Neither calculated nor measured, every value below is a machine-learned model's estimate of what the named method would find. Some random noise has been added.

The surrogate r²SCAN number for the film-substrate work of separation (including relaxation, with the impurity remaining on the surface where it is more stable) of Au (111)/RuO₂ (110) with a sheet density of 4.3e14 O atoms per cm² between film and substrate (remark: not checked against measurements) is 0.5 J/m2.
The surrogate HSE06 binding energy (positive if they attract) (between neutral defects) for a substitutional Cd impurity neighboring a substitutional Zn impurity in diamond-cubic Ge is about 1.0 eV.
The entry for a complex of an interstitial vanadium atom and an interstitial N atom in zinc-blende Si₀.₅Ge₀.₅ (ordered arrangement of the alloy atoms) records the surrogate HSE06 binding energy (positive if they attract) (between neutral defects) as 2.0 eV.
For an Ag–Zn defect pair (Agᵢ–Znᵢ) in zinc-blende SiGe (alloy with ordered site occupancy), surrogate HSE06 gives the binding energy of the complex (neutral defects, isolated defects minus complex) as 0.7 eV.
Density functional theory with surrogate HSE06 puts the binding energy of the added interstitial for S at an interstitial site held at a cluster of two C substituted next to a vacancy in diamond cubic silicon (Fd-3m, #227) (remark: all defects neutral) at 5.06 eV.
Estimated energy of segregation (dopant at the optimal interface site minus dopant in the semiconductor) for Be at a site normally held by Si at the boundary between SiGe (110) and a film of WSi₂ (remark: an idealized interface) (surrogate r²SCAN): about -1.0 eV.
For a defect pair of substitutional iron and substitutional barium (Fe_Si–Ba_Si) in Si, the binding energy (positive if they attract) (between neutral defects) expected from surrogate HSE06 is 2.20 eV.
The short answer is that the surrogate HSE06 binding energy E<sub>b</sub> for neutral defects (> 0 is attractive) for the La-Ru pair (La<sub>Al</sub>–Ru<sub>i</sub>) in wurtzite AlN (No. 186) is about 0.5 eV.
Surrogate r2SCAN+rVV10 predicts the relaxed separation energy per unit area for K (110) on YB₆ (111) with O at an areal density of 11.8 nm^-2 where the two meet (remark: this method has passed no lab check, and failed one on pairs that react) to be 1.2 J/m2.
As for one Pd atom in an interstitial position at the Ge (001) face beneath a layer of ZrAg (remark: an idealized interface), the segregation energy per dopant atom with surrogate r²SCAN comes out at -2.6 eV.
The predicted pairing energy for neutral pair from neutral constituents (positive = bound) for the Sc interstitial paired with substitutional B on the Si site in hafnon (HfSiO4), using surrogate HSE06, is about 7.4 eV.
The value we adopt for the surrogate r²SCAN segregation energy (energy change on moving the dopant from inside the semiconductor to its most stable interface site) of the Se_Si substitutional defect at the buried interface of TiB-covered Si (001) (remark: an idealized interface) is -2.5 eV.
Method: surrogate r²SCAN; property: relaxed work of adhesion; structure: the Bi (0001)/V-terminated VB₂ (0001) stack with B at 13.8 atoms per nm² between the layers (remark: not checked against measurements); value: about 0.97 J/m2.
The predicted binding energy E_b (positive if bound) for neutral pair from neutral constituents for the Ge(W)-Nb(W) associate in 2H-tungsten diselenide, using surrogate HSE06, is 0.38 eV.
